compound	space group	case	method	remark	result
FrBe2F5	C2	(111) surface, from the bulk band edges	ML-r²SCAN	-	IP 9.07 eV
Sc6Mn4AlGaSe8O8	C2/m	-	ML-r²SCAN	without LO-TO splitting	maximum zone-center phonon frequency (no LO-TO splitting) 641 cm⁻¹
LaTiNbZr2	I-4m2	-	ML-r²SCAN	-	shear modulus 21.6 GPa
ZnTe (110) on top of Ca2SnO4 (010)	-	-	ML-r2SCAN+rVV10 with HSE06 band edges	-	valence band offset ΔEv (positive if lower in the substrate) 2.63 eV
Sr3MnGe2O9	I4/m	-	ML-r2SCAN+U and HSE06	-	static εr 25.8
Li3Zn3In2P3S17	Immm	F incorporated on the P sublattice	ML-HSE06	further charges may be stable	transition level ε(0/1-) measured from the VBM 1.71 eV
Ta6IrSi	F4_132	(100) surface	ML-r²SCAN	-	surface energy σ 2.89 J m⁻²
largely disordered NiTi gate on a-ZrO2	-	-	ML-r²SCAN	a learned potential made the glass	unrelaxed interfacial separation energy per unit area 4.38 J m⁻²
ZnGeAs2	I-42d	(110) surface	ML-r2SCAN+rVV10	-	surface energy σ 0.83 J m⁻²
CaMgZn4Rh10	Cm	-	ML-r²SCAN	-	predicted energy band gap 0.00 eV
a-Si0.07Sb0.15S0.78	-	-	ML-r2SCAN+D3	a learned potential made the glass	E_form -0.14 eV atom⁻¹
amorphous Ge12S43Te45	-	-	ML-r2SCAN with HSE06's shift	a learned potential made the glass; this method failed a lab check	predicted Tauc gap energy ET 0.85 eV